These calculated values have been blurred a little, so none is exact.

For a system consisting of bismuth occupying germanium or silicon sites at the interface of silicon grown on (001)-oriented Si₀.₇₅Ge₀.₂₅ (1.66 x 10^14 cm^-2) (remark: the alloy is an ordered stand-in), the approximate hybrid DFT (HSE06) site energy when replacing germanium in the second atomic layer of Si₀.₇₅Ge₀.₂₅, with the main interface site taken as zero is -0.02 eV.
As for Ge in place of Al or Ga at the interface of AlAs on GaAs(001) (1.56×10¹⁴ per cm²), the site energy when replacing gallium in the interior of GaAs, with the main interface site taken as zero with approximate DFT (r2SCAN) comes out at about 0.0 eV.
Our approximate DFT (r2SCAN) estimate of the site energy when replacing germanium in the second atomic layer of Si₀.₂₅Ge₀.₇₅, with the main interface site taken as zero for the Ge/Si₀.₂₅Ge₀.₇₅(001) heterojunction with an interfacial Ge or Si atom replaced by As (1.59 x 10^14 cm^-2) (remark: the alloy is an ordered stand-in) is about 0.02 eV.
In approximate hybrid DFT (HSE06), the site energy when replacing gallium in the interior of In₀.₂₅Ga₀.₇₅As, with the main interface site taken as zero associated with Be replacing Ga or In at the interface of In₀.₂₅Ga₀.₇₅As grown on GaAs(001) (1.56 x 10^14 cm^-2) is 0.0 eV.
Approximate DFT (r2SCAN) | In in place of Ge at the interface of GaAs on Ge(110) (1.46×10¹⁴ per cm²) | relative energy when replacing Ge in the 4th Ge atomic layer (main interface site taken as zero) | 0.19 eV
With approximate DFT (r2SCAN), the energy on the In site in the fourth atomic layer of In₀.₅Ga₀.₅P relative to the main interface site for Zn in place of Al, Ga or In at the interface of In0.5Al0.5P on In0.5Ga0.5P(001) (1.55×10¹⁴ per cm²) is about 0.01 eV.
Question: For interfacial Cl_i in GaP/Si(001) (1.69 x 10^14 cm^-2), what is the energy of an interstitial in bulk GaP relative to the main interface site in approximate DFT (r2SCAN)? Answer: 0.7 eV.
